Surrogate-model predictions for possibly hypothetical materials (not simulated directly):

[ML-r2SCAN+rVV10] melt-quenched amorphous silicon aluminum oxynitride (Si0.73Al0.27O1.288N0.385) (remark: a learned potential made the glass): E_form = -2.50 eV per atom